Task: estimate the ML-r2SCAN+rVV10 result for Ba(110) on top of Sc2O3(110) (bixbyite type) (remark: this method failed a lab check).
Answer: work of separation 0.9 J/m²

Task: estimate the ML-r2SCAN+rVV10 result for Mg(0001) on top of MoO2(−101) (tugarinovite type) (remark: this method failed a lab check).
Answer: work of separation 1.9 J/m²

Q: What does ML-r2SCAN+rVV10 give for TiAl(101) on top of W2C(101) (ζ-Fe2N type) (remark: this method failed a lab check)?
A: The work of separation is 4.2 J/m².

Q: What does ML-r2SCAN+rVV10 give for Ag(001) on top of ZrC(001) (rock salt type) (remark: this method failed a lab check)?
A: The work of separation is 1.7 J/m².

Q: What does ML-r2SCAN+rVV10 give for Fe(110) on top of Mo2N(101) (anti-anatase type) (remark: this method failed a lab check)?
A: The work of separation is 4.1 J/m².

Q: What does ML-r2SCAN+rVV10 give for Cu(111) on top of Al-terminated Ti2AlN(0001) (211 MAX type) (remark: this method failed a lab check)?
A: The work of separation is 3.4 J/m².

Q: What does ML-r2SCAN+rVV10 give for Ru(0001) on top of N-terminated Ta2N(−12−11) (ε-Fe2N type) (remark: this method failed a lab check)?
A: The work of separation is 4.2 J/m².

Q: What does ML-r2SCAN+rVV10 give for Pt(001) on MgTiO3(10−14) (ilmenite structure) (remark: this method failed a lab check)?
A: The work of separation is 1.1 J/m².

Q: What does ML-r2SCAN+rVV10 give for RuAl(110) on top of YAlO3(010) (orthorhombic perovskite type) (remark: this method failed a lab check)?
A: The work of separation is 2.2 J/m².

Q: What does ML-r2SCAN+rVV10 give for In(101) on top of Ti2N(110) (anti-rutile type) (remark: this method failed a lab check)?
A: The work of separation is 2.6 J/m².

Task: estimate the ML-r2SCAN+rVV10 result for Sc(0001) on top of SiO2(111) (α-cristobalite structure) (remark: this method failed a lab check).
Answer: work of separation 2.1 J/m²

Q: What does ML-r2SCAN+rVV10 give for NiAl(110) on top of CoSi(001) (FeSi type) (remark: this method failed a lab check)?
A: The work of separation is 3.1 J/m².

Q: What does ML-r2SCAN+rVV10 give for Al3Sc(111) on GeO2(101) (rutile structure) (remark: this method failed a lab check)?
A: The work of separation is 2.7 J/m².

Q: What does ML-r2SCAN+rVV10 give for AgMg(110) on top of Ta-terminated Ta2N(0001) (ε-Fe2N type) (remark: this method failed a lab check)?
A: The work of separation is 3.3 J/m².

Q: What does ML-r2SCAN+rVV10 give for Ir(111) on top of La2SiO5(100) (X1 oxyorthosilicate type) (remark: this method failed a lab check)?
A: The work of separation is 1.1 J/m².

Task: estimate the ML-r2SCAN+rVV10 result for CoAl(110) on top of CoSi(110) (FeSi type) (remark: this method failed a lab check).
Answer: work of separation 3.5 J/m²

Q: What does ML-r2SCAN+rVV10 give for CuPd(110) on top of CaWO4(001) (scheelite type) (remark: this method failed a lab check)?
A: The work of separation is 0.7 J/m².

Task: estimate the ML-r2SCAN+rVV10 result for Rh(001) on top of B-terminated VB2(0001) (aluminium diboride type) (remark: this method failed a lab check).
Answer: work of separation 5.2 J/m²

Q: What does ML-r2SCAN+rVV10 give for Os(0001) on top of MgB2(10−11) (aluminium diboride type) (remark: this method failed a lab check)?
A: The work of separation is 3.9 J/m².

Task: estimate the ML-r2SCAN+rVV10 result for Ni(111) on top of Mo2C(111) (ζ-Fe2N type) (remark: this method failed a lab check).
Answer: work of separation 3.8 J/m²

Q: What does ML-r2SCAN+rVV10 give for Cd(0001) on top of Pd-terminated PdCoO2(0001) (delafossite type) (remark: this method failed a lab check)?
A: The work of separation is 3.3 J/m².

Task: estimate the ML-r2SCAN+rVV10 result for Cr(110) on top of MoN(0001) (δ-MoN type) (remark: this method failed a lab check).
Answer: work of separation 4.6 J/m²

Task: estimate the ML-r2SCAN+rVV10 result for TiAl(101) on top of YAlO3(100) (orthorhombic perovskite type) (remark: this method failed a lab check).
Answer: work of separation 1.8 J/m²

Task: estimate the ML-r2SCAN+rVV10 result for Ir(111) on top of N-terminated MoN(11−20) (δ-MoN type) (remark: this method failed a lab check).
Answer: work of separation 2.4 J/m²